Surrogate-model predictions

HfO2 (Pca21), C on Hf's site next to interstitial Li / ML-HSE06 hybrid DFT (remark: shallow levels aren't counted) / transition level ε(4−/5−) measured from the VBM 5.49 eV
4H-SiC, lutetium-vacancy pair (Lu_Si–V_C) / surrogate HSE06 hybrid DFT / binding energy of the complex (Lu_Si^{-} + V_C^{0} ⇌ (Lu_Si-V_C)^{-}, positive if bound) 3.04 eV